Estimates for ideal, clean interfaces

Ta5N6(0001) covered by TbZn(111) by ML-predicted r2SCAN+rVV10 => work of separation 3.73 J/m²
BaGeF6(01-12) covered by Pb(100) by ML-predicted r2SCAN+rVV10 (remark: this method failed a lab check: work of separation) => work of separation 0.36 J/m²
SrF2(110) covered by Sb2Se3(100) by ML-predicted r2SCAN+rVV10 => work of separation 0.25 J/m²
FePd(101) covered by Mn2Au(103) by ML-predicted r2SCAN+rVV10 => work of separation 3.05 J/m²
Fm-3m Co2MnGe(111) on Pm-3n Cr3Si(111) by ML-predicted r2SCAN+rVV10 => work of separation 5.41 J/m²
NaBr(100) covered by PdAs2(110) by ML-predicted r2SCAN+rVV10 (remark: this method failed a lab check: work of separation) => work of separation 0.3 J/m²
Ag(111) on ZrSi2(001) (C49 structure) by ML-predicted r2SCAN+rVV10 (remark: this method has passed no lab check, and failed one on pairs that react) => work of separation 2.01 J/m²
Pnnm NiSb2(010) on Pnma NdBO3(100) by ML-predicted r2SCAN+rVV10 (remark: this method failed a lab check: work of separation) => work of separation 0.69 J/m²
HfRu(100) covered by NiSb(10-10) by ML-predicted r2SCAN+rVV10 => work of separation 2.94 J/m²
C2/m NbTe2(10-1) on C2/c Ta6S(10-1) by ML-predicted r2SCAN+rVV10 => work of separation 1.57 J/m²
Cmcm VB(010) on P6222 NbGe2(0001) by ML-predicted r2SCAN+rVV10 => work of separation 4.45 J/m²
MoGe2(001) covered by Mo2GaC(0001) by ML-predicted r2SCAN+rVV10 => work of separation 4.28 J/m²
Ce(001) on top of VC(110) by ML-predicted r2SCAN+rVV10 (remark: this method has passed no lab check, and failed one on pairs that react) => work of separation 4.47 J/m²
PdCu3(110) covered by TiB(001) by ML-predicted r2SCAN+rVV10 => work of separation 3.85 J/m²
K2SiF6(111) covered by MgMoN2(0001) by ML-predicted r2SCAN+rVV10 => work of separation 0.84 J/m²
Fm-3m Ir(110) on Pnma Sb2S3(100) by ML-predicted r2SCAN+rVV10 (remark: this method failed a lab check: work of separation) => work of separation 2.55 J/m²
Mg(0001) on top of HfSiO4(101) by ML-predicted r2SCAN+rVV10 (remark: this method failed a lab check: a work of adhesion's change between two substrates) => work of separation 1.31 J/m²
Fm-3m Cu(100) on R-3m Sb2Te2Se(0001) by ML-predicted r2SCAN+rVV10 (remark: this method failed a lab check: work of separation) => work of separation 1.02 J/m²
I4/mmm NbGa3(001) on Pm-3m ZrRh3(110) by ML-predicted r2SCAN+rVV10 => work of separation 4.27 J/m²
cubic CuI(110) covered by Mo(110) by ML-predicted r2SCAN+rVV10 (remark: this method failed a lab check: work of separation) => work of separation 1.6 J/m²
ZrPtGe(101) covered by Ag(111) by ML-predicted r2SCAN+rVV10 => work of separation 2.19 J/m²
Rh(111) covered by Bi2Ru2O7(111) by ML-predicted r2SCAN+rVV10 => work of separation 2.38 J/m²
Rb2Se(110) covered by ZnSnP2(110) by ML-predicted r2SCAN+rVV10 => work of separation 0.72 J/m²
Pm-3m TmAu(110) on P63mc CdSe(11-20) by ML-predicted r2SCAN+rVV10 (remark: this method failed a lab check: work of separation) => work of separation 1.43 J/m²